Estimated by a model fitted to DFT

estimated r2SCAN+rVV10 predicts that TmAu (100) with a TiSi (210) overlayer has a work of separation of 2.66 J/m². estimated r2SCAN+rVV10 gives MgSiAs2 (001) with a K2MgH4 (001) overlayer a work of separation of 0.77 J/m². estimated r2SCAN+rVV10 predicts that Fm-3m Ir(100) on I4/mcm CuAl2(110) has a work of separation of 5.73 J/m². estimated r2SCAN+rVV10 predicts that monoclinic MoO2 (10-1) with a Ta5Si3 (101) overlayer has a work of separation of 2.85 J/m². estimated r2SCAN+rVV10 gives Co2Al9 (101) with a MnPt (110) overlayer a work of separation of 3.48 J/m². estimated r2SCAN+rVV10 gives CuTe (001) with a TiW (111) [bcc (111)] overlayer a work of separation of 2.46 J/m². estimated r2SCAN+rVV10 gives Be(0001) on Y2SiO5(001) (X2 oxyorthosilicate structure) (remark: this method failed a lab check: a work of adhesion's change between two substrates) a work of separation of 1.09 J/m². estimated r2SCAN+rVV10 gives Fd-3m C(111) on P-31m SrSb2O6(11-20) a work of separation of 0.73 J/m². estimated r2SCAN+rVV10 gives the CaZrO3 (001)/K (110) interface (remark: this method failed a lab check: a work of adhesion's change between two substrates) a work of separation of 0.47 J/m². estimated r2SCAN+rVV10 gives TbTe (100) with a CoAl (110) overlayer a work of separation of 1.66 J/m². estimated r2SCAN+rVV10 predicts that C2221 Y3TaO7(100) on Fdd2 Ag2O3(010) has a work of separation of 1.78 J/m². estimated r2SCAN+rVV10 gives MgO (100) with a KHoS2 (10-14) overlayer a work of separation of 0.56 J/m². estimated r2SCAN+rVV10 gives ScRh3 (100) with a PtGe2 (110) overlayer a work of separation of 3.89 J/m². estimated r2SCAN+rVV10 gives HfSiO4 (100) with a VP (10-10) overlayer (remark: this method failed a lab check: work of separation) a work of separation of 0.9 J/m². estimated r2SCAN+rVV10 gives cubic CdSe (110) with a HgIn (01-12) overlayer (remark: this method failed a lab check: work of separation) a work of separation of 0.58 J/m². estimated r2SCAN+rVV10 predicts that tetragonal ZrO2 (001) with a Ti2AlC (0001) overlayer (remark: this method failed a lab check: work of separation) has a work of separation of 3.34 J/m².